Machine-learning estimates, not calculations

ZnSe (space group F-43m), Ge migration by the interstitial mechanism, zinc-blende, charge +2 | ML-estimated r2SCAN | rate-limiting migration barrier: 0.83 eV
Ga2O3, Hf interstitial carrying total charge +2, β-phase | surrogate r2SCAN | migration energy: 1.78 eV
TiSi2, I_Si-V_Si pair, C54 | ML-estimated r2SCAN | activation energy for migration: 1.33 eV
ZnTe, Co_int with charge +2, zinc-blende | estimated r2SCAN | energy barrier for diffusion (excluding formation): 0.44 eV
MgO (space group Fm-3m), -3 state of Na_Mg with a neighbouring V_Mg, rock-salt | ML-estimated HSE06 | kinetic barrier to long-range diffusion: 2.08 eV
InGaAs2, mobile interstitial W in charge state +1, ordered zinc-blende | surrogate HSE06 | migration enthalpy: 0.91 eV
diamond, substitutional Nb on the C sublattice diffusing with a C vacancy in charge state -1 | ML-predicted r2SCAN | rate-limiting migration barrier: 9.27 eV
InP (space group F-43m), -1 state of N interstitial, zinc-blende | estimated HSE06 | migration barrier: 1.68 eV